{"formula": "YS", "sg": "P-1", "case": "(101) surface", "xc": "ML-r2SCAN", "surface energy [J/m²]": 0.77}
{"formula": "copper yttrium telluride CuY2Te4", "sg": "Fd-3m, no. 227", "case": "(111) surface", "xc": "ML-r2SCAN", "surface energy [J/m²]": 0.46}
{"formula": "HfCoSc intermetallic", "sg": "P-62m, no. 189", "case": "(10-10) surface", "xc": "ML-r2SCAN", "surface energy [J/m²]": 1.72}
{"formula": "ordered Cs0.4Rb0.6Ti2AuS6(01-1) slab", "sg": "P-1, no. 2", "xc": "ML-r²SCAN+rVV10", "surface energy [J/m²]": 0.25}